Estimates, from a fitted model

Columns: ML-estimated Debye temperature Θ_D [K]; ML-estimated H_V [gigapascals]; ML-estimated volume per atom [Å³ per atom]; ML-estimated modulus of rigidity [gigapascals]; ML-estimated bulk modulus [GPa]
Rb0.3Lu0.7Ir0.961 = 191 5.2 20.6 42 113
HfMoTi = 249 3.67 18.28 45 140
BaCrP2S7 = 235 2.32 23.1 14 27.3
monoclinic Ba2O6WY [P2_1/c, no. 14] = 413 9.2 14.84 69 142
Zr0.1Ta0.9 = 248 2.12 18.63 63 180
Mo0.92W3S0.08 = 370 5.9 15.72 140 301
InCu5P [P4/mmm] = 282 3.96 13.45 43 109
Mo0.8I0.2 = 266 4.04 18.37 52 128
La7O3 = 220 2.17 25.5 29 55
Au2NbSn = 153 2.35 18.20 30 138
F = 157 0.52 15.15 3.5 4.01
Ge2OPd2 = 258 5.0 15.01 35 118
hexagonal Zr5Ge1.8Ru1.2 [P6_3/mcm, no. 193] = 313 8.2 19.45 67 131
Mo5Si1.73N1.27 = 429 12.4 13.00 120 286
CaEr2S4 = 286 3.25 23.3 33 71
tetragonal Al0.172Mn1.978Ir5B2 [P4/mbm, no. 127] = 302 7.0 12.35 110 272